glassy Hf0.55Zr0.26K0.19O1.715
functional: ML-r2SCAN+rVV10
remark: a learned potential made the glass
ΔE_form: -3.57 eV/atom

γ-Ca2GeO4
functional: ML-r2SCAN, quasi-harmonic to first order
direction-averaged linear expansion coefficient αL(300 K) computed with the r2SCAN functional: 8.5 ppm/K

BaSeO4 (space group Cmcm, orthorhombic)
functional: ML-r2SCAN
optical dielectric constant: 2.72

amorphous Nd0.8Zr0.2O0.97N0.42 on GaN
functional: ML-r2SCAN with hybrid band edges
remark: a learned potential made the glass; this method failed a lab check; 4f levels left out
conduction band offset (barrier for electrons): 0.82 eV

amorphous SiO2/HfO2 stack with an oxide layer whose cations are 75% gadolinium and 25% cerium
functional: ML-r2SCAN
remark: a learned potential made the glass; this method failed a lab check; the HfO2 is largely crystalline
threshold voltage shift: -0.478 V

Rb3FP2 (space group C2/c, monoclinic)
functional: ML-r2SCAN+rVV10
remark: without LO-TO splitting
highest phonon wavenumber at q = 0 (without LO–TO splitting): 490 1/cm

LaScAlBO6 (space group C2/c), (11-1) surface
functional: ML-r2SCAN
IP: 6.24 eV

Ti5Si2Ge3Se20 (space group P2/m)
functional: ML-r2SCAN+rVV10
free-carrier plasma frequency: 0.86 eV

YMgO(BO3) (space group Pnma, orthorhombic)
functional: ML-r2SCAN
lattice contribution to the thermal conductivity at room temperature (directional average, single isotope per element, r2SCAN + BTE): 4.1 W/(m K)

Y2RhMg2 (space group P4/mbm, tetragonal)
functional: ML-r2SCAN
free-carrier plasma frequency: 3.40 eV

HfTiAl (space group P63/mmc, hexagonal), (11-22) facet
functional: ML-r2SCAN
surface energy: 2.05 J/m^2

ordered CsMg1.2Zn0.8AlS4 (space group Cm, monoclinic)
functional: ML-r2SCAN
high-frequency dielectric constant ε∞ (r2SCAN): 3.94

amorphous Ga56Si34P10 oxide
functional: ML-r2SCAN
remark: a learned potential made the glass
εs: 6.95

glassy La0.31Hf0.28Si0.22Zr0.19O1.845
functional: ML-r2SCAN with HSE06's shift
remark: a learned potential made the glass; this method failed a lab check
estimated optical gap E_opt from Tauc extrapolation: 5.57 eV

interface between ReB2 and diamond(110)
functional: ML-r2SCAN with HSE06 band edges
remark: this method failed a lab check
ΦBn: 4.26 eV

Te(10-10) contacted by Ru7B3(11-20)
functional: ML-r2SCAN+rVV10 with HSE06 band edges
remark: this method failed a lab check
ΦBn: 0.33 eV

LaHoMgSn (space group Cm)
functional: ML-r2SCAN+rVV10
enthalpy of formation: -0.52 eV/atom

glassy H0.43B0.37N0.2 (1.624 g/cm3)
functional: ML-r2SCAN+rVV10
remark: a learned potential made the glass
ΔE_form: -0.42 eV/atom

Cs4OBr2 (space group I4/mmm, tetragonal)
functional: ML-r2SCAN
bulk modulus: 12.7 GPa

La3GePt7Au (space group P21/m, monoclinic)
functional: ML-r2SCAN
orientation-averaged linear expansion coefficient α(300 K): 10.5 ppm/K

NiZr6N4 (space group Cmcm, orthorhombic)
functional: ML-r2SCAN
free-carrier plasma frequency: 3.17 eV

Mg9Sc6Ga3Sn2 (space group Pmmn, orthorhombic)
functional: ML-r2SCAN
enthalpy of formation: -0.35 eV/atom

amorphous SiO2/HfO2 stack with an oxide layer whose cations are 75% germanium and 25% niobium
functional: ML-r2SCAN
remark: a learned potential made the glass; this method failed a lab check; the HfO2 is largely crystalline
threshold voltage shift: -0.105 V

glassy Ga0.55Al0.45O1.5
functional: ML-r2SCAN
remark: a learned potential made the glass
energy of formation per atom: -2.63 eV/atom